Estimates for ideal, clean interfaces

{"formula": "Al(111) (Fm-3m)/BaMoO3(110) (Pm-3m)", "xc": "ML-predicted r2SCAN+rVV10", "ideal work of separation (W_sep) [J/m^2]": 1.4}
{"formula": "Hf5Si3(10-10) (P63/mcm)/NiS(02-21) (R3m)", "xc": "ML-predicted r2SCAN+rVV10", "ideal work of separation (W_sep) [J/m^2]": 3.7}
{"formula": "Pm-3n Nb3Sn(111) on Cmce Ga(100)", "xc": "ML-predicted r2SCAN+rVV10", "ideal work of separation (W_sep) [J/m^2]": 3.3}
{"formula": "Sr2Nb5O9(001) (P4/mmm)/TiO2(100) (P42/mnm)", "xc": "ML-predicted r2SCAN+rVV10", "remark": "this method failed a lab check: work of separation", "ideal work of separation (W_sep) [J/m^2]": 1.7}
{"formula": "RbHoS2(10-14) (R-3m)/Ge(110) (Fd-3m)", "xc": "ML-predicted r2SCAN+rVV10", "ideal work of separation (W_sep) [J/m^2]": 0.6}
{"formula": "R-3m RbTmO2(10-14) on Pnnm CaCl2(010)", "xc": "ML-predicted r2SCAN+rVV10", "ideal work of separation (W_sep) [J/m^2]": 0.5}
{"formula": "HfTe5(010) (Cmcm)/ZrPtGe(001) (Pnma)", "xc": "ML-predicted r2SCAN+rVV10", "ideal work of separation (W_sep) [J/m^2]": 1}
{"formula": "P63/mmc Tl(10-10) on P63/mmc Ti2AlN(0001)", "xc": "ML-predicted r2SCAN+rVV10", "ideal work of separation (W_sep) [J/m^2]": 2.4}
{"formula": "TaAs2(20-1) (C2/m)/Li2S(110) (Fm-3m)", "xc": "ML-predicted r2SCAN+rVV10", "remark": "this method failed a lab check: work of separation", "ideal work of separation (W_sep) [J/m^2]": 0.6}
{"formula": "V6Si5(010) (Ibam)/TaSb2(20-1) (C2/m)", "xc": "ML-predicted r2SCAN+rVV10", "ideal work of separation (W_sep) [J/m^2]": 2}
{"formula": "Pm-3m RbCaF3(110) on I-42d CuGaSe2(110)", "xc": "ML-predicted r2SCAN+rVV10", "ideal work of separation (W_sep) [J/m^2]": 0.7}
{"formula": "SrTl(110) (Pm-3m)/Sr3As4(010) (Fdd2)", "xc": "ML-predicted r2SCAN+rVV10", "remark": "this method failed a lab check: work of separation", "ideal work of separation (W_sep) [J/m^2]": 1}
{"formula": "TaN(11-20) (P-62m)/Te2SO7(010) (Pmn21)", "xc": "ML-predicted r2SCAN+rVV10", "remark": "this method failed a lab check: work of separation", "ideal work of separation (W_sep) [J/m^2]": 0.4}
{"formula": "Pt(111) (Fm-3m)/SrO2(001) (I4/mmm)", "xc": "ML-predicted r2SCAN+rVV10", "remark": "this method failed a lab check: work of separation", "ideal work of separation (W_sep) [J/m^2]": 0.8}
{"formula": "SiTe2(01-11) (P-3m1)/TiSi2(111) (Fddd)", "xc": "ML-predicted r2SCAN+rVV10", "ideal work of separation (W_sep) [J/m^2]": 1.1}
{"formula": "Cd(10-10) (P63/mmc)/CaZrO3(010) (Pnma)", "xc": "ML-predicted r2SCAN+rVV10", "remark": "this method failed a lab check: work of separation", "ideal work of separation (W_sep) [J/m^2]": 0.8}
{"formula": "YNi2(111) (Fd-3m)/Nd(0001) (P63/mmc)", "xc": "ML-predicted r2SCAN+rVV10", "ideal work of separation (W_sep) [J/m^2]": 2.4}
{"formula": "MoP2(010) (Cmc21)/Th(110) (Fm-3m)", "xc": "ML-predicted r2SCAN+rVV10", "ideal work of separation (W_sep) [J/m^2]": 3}
{"formula": "CuGaSe2(110) (I-42d)/LiZnP(110) (F-43m)", "xc": "ML-predicted r2SCAN+rVV10", "ideal work of separation (W_sep) [J/m^2]": 1.3}
{"formula": "Ti6O(10-10) (P-31c)/BaS3(001) (P-421m)", "xc": "ML-predicted r2SCAN+rVV10", "remark": "this method failed a lab check: work of separation", "ideal work of separation (W_sep) [J/m^2]": 4.4}
{"formula": "Ar(110) (Fm-3m)/CrSi2(10-10) (P6222)", "xc": "ML-predicted r2SCAN+rVV10", "ideal work of separation (W_sep) [J/m^2]": 0.2}
{"formula": "TmNiSb(110) (F-43m)/HfPdSn(100) (F-43m)", "xc": "ML-predicted r2SCAN+rVV10", "ideal work of separation (W_sep) [J/m^2]": 2.4}
{"formula": "Pd(111) (Fm-3m)/YB2(10-11) (P6/mmm)", "xc": "ML-predicted r2SCAN+rVV10", "ideal work of separation (W_sep) [J/m^2]": 3.9}
{"formula": "Rh2P(111) (Fm-3m)/YSi(111) (Cmcm)", "xc": "ML-predicted r2SCAN+rVV10", "ideal work of separation (W_sep) [J/m^2]": 2.9}
{"formula": "BaO(110) covered by Sr(111)", "xc": "ML-predicted r2SCAN+rVV10", "remark": "this method failed a lab check: a work of adhesion's change between two substrates", "separation work [J/m^2]": 0.9}
{"formula": "AlTi4N3(0001) (P63/mmc)/SrHg(100) (Pm-3m)", "xc": "ML-predicted r2SCAN+rVV10", "ideal work of separation (W_sep) [J/m^2]": 2.6}
{"formula": "Cu(110) (Fm-3m)/AgCoO2(0001) (P63/mmc)", "xc": "ML-predicted r2SCAN+rVV10", "remark": "this method failed a lab check: work of separation", "ideal work of separation (W_sep) [J/m^2]": 2.7}
{"formula": "I41md TaP(103) on Pna21 MgSiN2(100)", "xc": "ML-predicted r2SCAN+rVV10", "remark": "this method failed a lab check: work of separation", "ideal work of separation (W_sep) [J/m^2]": 1.7}
{"formula": "P63/mcm Ti5Si3(10-10) on P63/mmc Tc(10-10)", "xc": "ML-predicted r2SCAN+rVV10", "ideal work of separation (W_sep) [J/m^2]": 4.8}
{"formula": "TiB2(10-12) (P6/mmm)/SrZn2As2(0001) (P-3m1)", "xc": "ML-predicted r2SCAN+rVV10", "remark": "this method failed a lab check: work of separation", "ideal work of separation (W_sep) [J/m^2]": 2}
{"formula": "TaP(101) (I41md)/Co2FeAl(111) (Fm-3m)", "xc": "ML-predicted r2SCAN+rVV10", "ideal work of separation (W_sep) [J/m^2]": 4.1}
{"formula": "YPd3(100) (Pm-3m)/BiInO3(110) (Pna21)", "xc": "ML-predicted r2SCAN+rVV10", "remark": "this method failed a lab check: work of separation", "ideal work of separation (W_sep) [J/m^2]": 1.7}